Every entry in this file is a machine-learned estimate of what the listed functional would return, not a calculated or measured result. Some random noise has been added.

The estimated r²SCAN functional places the interfacial dopant segregation energy for the Pd_i defect sitting between the TaGe₂ (CrSi2 type) film and the Ge(110) surface (remark: an idealized interface) at about -1.96 eV.
At the estimated r²SCAN level, the segregation energy per atom (most stable interface position minus a position inside the semiconductor) for an interstitial Sc atom placed at the V₅Si₃-on-SiGe(110) interface (remark: an idealized interface) is -2.7 eV.
Result for the complex formed when an interstitial B atom joins the dopant-decorated vacancy Al2V in diamond-cubic Ge (Fd-3m), estimated HSE level, trapping energy (energy released when the neutral cluster binds one more neutral interstitial): about 5.1 eV.
Method: estimated r²SCAN; property: dopant segregation energy (positive if the dopant prefers the semiconductor interior to every interface site); structure: an extra Zn atom between lattice sites at the interface of ErSi on Si(110) (remark: an idealized interface); value: -1.71 eV.
Question: For a film of Ta(110) on BaO(110) (rock salt type) with Mg at a coverage of 0.82 ML at the interface (remark: not checked against measurements), what is the relaxed interfacial work of separation in estimated r²SCAN? Answer: 0.94 J m-2.
If estimated HSE is used for a complex of one vacancy and one P and two Ge on adjoining lattice sites in Si, the resulting vacancy-dopant cluster binding energy (amount by which the neutral cluster lies below all its isolated neutral parts) is 2.5 eV.
In estimated HSE, the binding energy (positive if they attract) (between neutral defects) associated with the ruthenium-rhenium pair (Ruᵢ–Re_Al) in alpha-Al₂O₃ is 1.0 eV.
If you need the complex binding energy for neutral defects (energy released on pairing) for the C–Co complex (C_Ge–Co_i) in germanium, estimated HSE gives 0.6 eV.
Modelling the Ta(110)/HfO₂(101) (tetragonal zirconia structure) interface after the addition of C at a dose of 4.5e14 cm^-2 (remark: not checked against measurements) with estimated r²SCAN, one finds that the work of separation (relaxed separated slabs minus the joined interface, per unit area, with the impurity on its preferred side) is 1.2 J m-2.
When an interface between Hf₂Cu and Si(110) containing one Li atom in an interstitial position (remark: an idealized interface) is treated with estimated r²SCAN, the best-site segregation energy (interface minus semiconductor interior) is -0.3 eV.
The estimated HSE functional places the pairing energy for neutral defects (positive = bound) for an interstitial Pd atom next to Sr on the Si site (Pdᵢ–Sr_Si) in zincblende silicon carbide at about 2.6 eV.
The predicted E_bind for neutral defects (positive = bound) for the W_Ge-O_Si associate in zinc-blende SiGe (F-43m, an ordered alloy), using estimated HSE, is 2.59 eV.
The estimated HSE prediction for the Eb (energy released on pairing) for neutral pair from neutral constituents of C on Ge's site next to F on Ge's site in zinc-blende SiGe (F-43m, an ordered alloy) is about 1.2 eV.
The value we adopt for the estimated HSE binding energy E_b (neutral defects, > 0 is attractive) of the sodium-chlorine pair (Na_i–Cl_Te) in zincblende CdTe is 1.0 eV.
